Approximate values from a learned model:

With ML-r2SCAN+rVV10, we obtain for P-1 Te3SeO8(001) on R-3m KSmS2(0001) a shortest nearest-neighbour distance across the interface of 2.9 Å.
Calculations on NbZr3Te8 (space group R-3m) with ML-r2SCAN+rVV10 yield an imaginary part of the interband dielectric function at 0.5 eV of 11.
With ML-r²SCAN, we obtain for Nb2Fe4Hf2O13 (space group P1) an atomic volume of 12 Å³/atom.
Calculations on Pb2Ru2Zr3 (space group I4/mmm) with ML-r²SCAN yield an imaginary part of the interband dielectric function at 2 eV of 23.
With ML-r²SCAN, we obtain for W2Nb3Ta8 (space group P-1) a R at λ = 550 nm of 48 %.
Calculations on AlGa3Ni4 (space group P4/mmm) with ML-r²SCAN yield a R at λ = 650 nm of 39 %.
Calculations on a Mg_In center in InZn3CuS5 (space group P1) with ML-r2SCAN with HSE06 band edges (remark: further charges may be stable) yield a (-/0) level's depth below the conduction band minimum of 2.0 eV.
With ML-r2SCAN+rVV10 with HSE06 band edges, we obtain for P on Si's site in SiS2 (space group P21/c) (remark: further charges may be stable) a (0/+) level's depth below the conduction band minimum of 1.5 eV.
Calculations on a Vac_Se⁰ center in MnRb2Se2 (space group Ibam) (selenium chemical potential at its upper limit) with ML-r2SCAN+rVV10 yield a change in total magnetization of 0.0 μ_B.
With ML-r2SCAN+U, we obtain for CuY2CaO6 (space group P21/c) a vibrational free energy at 1000 K of -228 meV per atom.
Calculations on Al2NbPt9 (space group P4/mmm) with ML-r²SCAN yield a binding energy per atom relative to free atoms (SOC included) of 5.7 eV/atom.
Calculations on Tb2FeSbO7 (space group P1) with ML-r2SCAN+U (remark: 4f levels left out) yield a predicted E_g^dir of 2.7 eV.